Surrogate-model predictions

According to estimated r2SCAN+rVV10, Pnnm Pd2B(110) on P-4m2 Ga2AsP(100) [zincblende (110)] (remark: this method failed a lab check: work of separation) has a work of separation of 1.52 J/m².
At the estimated r2SCAN+rVV10 level, magnesium oxide (110) covered by thallium(0001) (remark: this method failed a lab check: a work of adhesion's change between two substrates) shows a work of separation of 0.92 J/m².
According to estimated r2SCAN+rVV10, Ti(0001) on TaN(110) (rock salt structure) (remark: this method has passed no lab check, and failed one on pairs that react) has a work of separation of 4.75 J/m².
At the estimated r2SCAN+rVV10 level, nickel arsenide (10-10) on a hexagonal cadmium selenide (11-20) substrate (remark: this method failed a lab check: work of separation) shows a work of separation of 0.45 J/m².
At the estimated r2SCAN+rVV10 level, trigonal silicon nitride (10-10) on a nickel fluoride (100) substrate shows a work of separation of 2.4 J/m².
At the estimated r2SCAN+rVV10 level, R-3m NiBr2(0001) on R3m KNO3(11-20) shows a work of separation of 0.22 J/m².
At the estimated r2SCAN+rVV10 level, LuNiSb(100) on a ruthenium diselenide (100) substrate shows a work of separation of 2.13 J/m².
According to estimated r2SCAN+rVV10, Pmn21 Cu2CdSiS4(110) on I4/mcm RbN3(101) has a work of separation of 0.59 J/m².
According to estimated r2SCAN+rVV10, osmium(0001) on a ZrRh3(110) substrate has a work of separation of 4.7 J/m².
At the estimated r2SCAN+rVV10 level, beryllium aluminate (010) on a boron(10-11) substrate shows a work of separation of 1.7 J/m².
According to estimated r2SCAN+rVV10, niobium(110) on a SRO(100) substrate has a work of separation of 3.5 J/m².
At the estimated r2SCAN+rVV10 level, calcium dialuminate (100) on a SrGeTeO6(11-20) substrate shows a work of separation of 1.74 J/m².
According to estimated r2SCAN+rVV10, yttrium dihydride (111) on a lutetium(0001) substrate has a work of separation of 2.19 J/m².
According to estimated r2SCAN+rVV10, yttrium phosphate (100) covered by tin(100) (remark: this method failed a lab check: a work of adhesion's change between two substrates) has a work of separation of 0.47 J/m².
According to estimated r2SCAN+rVV10, dicobalt silicide (100) on a SrTl(100) substrate has a work of separation of 2.49 J/m².
According to estimated r2SCAN+rVV10, cubic lanthanum(111) on a rhombohedral molybdenum disulfide (0001) substrate (remark: this method failed a lab check: work of separation) has a work of separation of 1.37 J/m².
At the estimated r2SCAN+rVV10 level, Sr(111) on CeO2(111) (fluorite structure) (remark: this method failed a lab check: a work of adhesion's change between two substrates) shows a work of separation of 1.94 J/m².
According to estimated r2SCAN+rVV10, gadolinium tantalate (010) on a CaGeN2(110) substrate has a work of separation of 1.56 J/m².
According to estimated r2SCAN+rVV10, platinum(100) on a platinum(II) sulfide (001) substrate (remark: this method failed a lab check: work of separation) has a work of separation of 2.33 J/m².
At the estimated r2SCAN+rVV10 level, P63/mcm Zr5Si3(0001) on Pm-3m YbHg(111) shows a work of separation of 2.26 J/m².
At the estimated r2SCAN+rVV10 level, diplatinum silicide (100) on a titanium disilicide (001) [Cmcm] substrate shows a work of separation of 2.88 J/m².
According to estimated r2SCAN+rVV10, molybdenum diphosphide (111) on a scandium diboride (11-20) substrate has a work of separation of 2.99 J/m².
At the estimated r2SCAN+rVV10 level, Ni3Ge(111) on a V2GaC(0001) substrate shows a work of separation of 5.21 J/m².
At the estimated r2SCAN+rVV10 level, niobium carbide (100) on a zinc oxide (10-10) substrate (remark: this method failed a lab check: work of separation) shows a work of separation of 1.42 J/m².
At the estimated r2SCAN+rVV10 level, lanthanum tristannide (111) on a GST(0001) substrate (remark: this method failed a lab check: work of separation) shows a work of separation of 0.57 J/m².
According to estimated r2SCAN+rVV10, titanium monoboride (101) on a Cr5B3(112) substrate has a work of separation of 6 J/m².
At the estimated r2SCAN+rVV10 level, Pm-3m SrZrO3(100) on R-3m Ba3V2O8(0001) shows a work of separation of 0.72 J/m².
At the estimated r2SCAN+rVV10 level, I41/amd Mo2N(001) on Pm-3m Cu3Au(100) shows a work of separation of 3.11 J/m².
At the estimated r2SCAN+rVV10 level, chromium monoboride (111) on a magnesium silicon nitride (100) substrate (remark: this method failed a lab check: work of separation) shows a work of separation of 2.49 J/m².
According to estimated r2SCAN+rVV10, P6/mmm NbAu2(10-10) on P63mc ZnO(10-10) (remark: this method failed a lab check: work of separation) has a work of separation of 2.92 J/m².
According to estimated r2SCAN+rVV10, P-3m1 La2O3(0001) on Immm CsS(010) has a work of separation of 0.45 J/m².
At the estimated r2SCAN+rVV10 level, strontium oxide (001) covered by thallium(0001) (remark: this method failed a lab check: a work of adhesion's change between two substrates) shows a work of separation of 0.56 J/m².